Surrogate-model predictions

At the estimated r2SCAN+rVV10 level, SiO₂ (110) (I4̄2d) with a B (011̄2) overlayer shows an interface separation energy of 3.35 J/m2.
At the estimated r2SCAN+rVV10 level, SnNb₂O₆ (100) with a Sc₂C (0001) overlayer (remark: this method failed a lab check: work of separation) shows an interface separation energy of 1.49 J/m2.
According to estimated r2SCAN+rVV10, Cs₂SnCl₆ (100) with a K₂SnCl₆ (100) overlayer has an interface separation energy of 0.23 J/m2.
According to estimated r2SCAN+rVV10, I4/mcm Zr2Si(211) on I4/mmm In(001) has an interface separation energy of 2.12 J/m2.
According to estimated r2SCAN+rVV10, P63/mmc Ta2AlC(0001) on Pm-3m CuAu3(110) has an interface separation energy of 4.07 J/m2.
At the estimated r2SCAN+rVV10 level, KH (100) with a Ti₃AlC (100) overlayer (remark: this method failed a lab check: work of separation) shows an interface separation energy of 0.89 J/m2.
According to estimated r2SCAN+rVV10, P42/mnm MoO2(100) on F-43m ThNiSn(110) (remark: this method failed a lab check: work of separation) has an interface separation energy of 1.8 J/m2.
According to estimated r2SCAN+rVV10, HfS₃ (001) with a TiS₃ (101) overlayer has an interface separation energy of 0.26 J/m2.
According to estimated r2SCAN+rVV10, Nb₃Sn (110) with a Ti₂C (110) overlayer has an interface separation energy of 4.28 J/m2.
At the estimated r2SCAN+rVV10 level, MoO₃ (100) with an YRh₂ (100) overlayer (remark: this method failed a lab check: work of separation) shows an interface separation energy of 3.09 J/m2.
According to estimated r2SCAN+rVV10, Sc₂Se₃ (001) with a ZrSi₂ (021) overlayer (remark: this method failed a lab check: work of separation) has an interface separation energy of 0.95 J/m2.
According to estimated r2SCAN+rVV10, MgTi₂O₅ (001) with a monoclinic MoO₂ (010) overlayer (remark: this method failed a lab check: work of separation) has an interface separation energy of 0.86 J/m2.
According to estimated r2SCAN+rVV10, HfSe₃ (001) with a Ta₂N (101̄0) overlayer (remark: this method failed a lab check: work of separation) has an interface separation energy of 2 J/m2.
At the estimated r2SCAN+rVV10 level, NbIr (110) with a Pt₂Si (112) overlayer shows an interface separation energy of 4.15 J/m2.
At the estimated r2SCAN+rVV10 level, ScVO₄ (110) with a PbTe (100) overlayer shows an interface separation energy of 0.35 J/m2.
According to estimated r2SCAN+rVV10, Pm-3m BaMoO3(100) on Cmce Ba2PdF6(100) (remark: this method failed a lab check: work of separation) has an interface separation energy of 1.51 J/m2.
According to estimated r2SCAN+rVV10, P63/mmc Mg(10-10) on P-6m2 LiPd(0001) has an interface separation energy of 2.69 J/m2.
According to estimated r2SCAN+rVV10, Cmcm HfGe2(010) on Fd-3m LaPt2(110) has an interface separation energy of 2.91 J/m2.
According to estimated r2SCAN+rVV10, NiSb (101̄0) with a Nb₃Sn (100) overlayer has an interface separation energy of 2.71 J/m2.
According to estimated r2SCAN+rVV10, Pm-3m NiAl(111) on Fm-3m PbS(100) (remark: this method failed a lab check: work of separation) has an interface separation energy of 1.56 J/m2.
According to estimated r2SCAN+rVV10, ZnSe (111)A with a PbTe (111) overlayer has an interface separation energy of 0.44 J/m2.
At the estimated r2SCAN+rVV10 level, Tm (0001) with a PdSb₂ (111) overlayer shows an interface separation energy of 3.3 J/m2.
According to estimated r2SCAN+rVV10, LaBO₃ (101) with a triclinic HfZrO₄ (001) [baddeleyite (001)] overlayer has an interface separation energy of 1.53 J/m2.
At the estimated r2SCAN+rVV10 level, Nb₆C₅ (111̄) with a Ru (0001) overlayer shows an interface separation energy of 4.09 J/m2.